Neural-network predictions for known or invented materials (not first-principles results):

ML-r2SCAN+U run on Al1 Ba2 Fe1 O7 Pb1 (P2/m) finished: formation energy = -2.40 eV per atom
an ML model of a learned potential run on gallium-antimony-sulfur glass (26 at.% Ga, 12 at.% Sb and 62 at.% S) finished: density = 3.52 g/cm³
ML-DFT-HSE06 run on orthorhombic LaLuO3, Zr dopant on a La site (remark: further charges may be stable) finished: transition level above valence band (+1/0) = 4.93 eV
ML-r2SCAN+rVV10 run on cubic indium antimonide (110)/orthorhombic barium titanate (010) (remark: this method failed a lab check) finished: work of separation = 0.55 J/m²
an ML model of the study of a defect (r2SCAN, against HSE06's band edges) run on As1 B1 (P63mc), Si dopant on a B site (remark: further charges may be stable) finished: defect's formation energy in mid-gap, under the growth that favours it = 2.03 eV
ML-DFT-HSE06 run on In1 O4 V1 (Cmcm), Mo dopant on a vanadium site (remark: further charges may be stable) finished: transition level above valence band (+1/0) = 3.91 eV
ML-DFT-r2SCAN run on Mg1 Pt1 S4 Zn1 (Imma) finished: predicted band gap = 0.98 eV
ML-DFT-r2SCAN run on Be1 Ge35 Ti35 V1 (P1) finished: bulk modulus = 132 GPa
ML-r2SCAN with HSE06 band edges run on Hg3 Mg8 S12 Zn1 (P1), Zn vacancy defect (remark: further charges may be stable) finished: transition level above valence band (+1/0) = 0.84 eV
ML-DFT-r2SCAN run on Ba1 Be10 C4 N2 (R-3m) finished: predicted band gap = 0.79 eV
ML-r2SCAN with HSE06 band edges run on As1 Sb3 Sn2 Zn2 (C2), Al dopant on a Sn site, under the most favorable growth conditions for the defect (remark: further charges may be stable) finished: formation energy with Fermi level in mid gap = 0.14 eV
ML-DFT-r2SCAN run on Ge1 Ir1 Zr4 (P4/mcc) finished: plasma frequency = 2.63 eV